Properties predicted by machine learning for known or invented materials (not simulated directly):

formula; space group; theory; lowest unscreened intraband plasma energy over electric-field directions [eV]
Cu2 La2 Pt3; C2/m; ML-DFT-r2SCAN; 2.90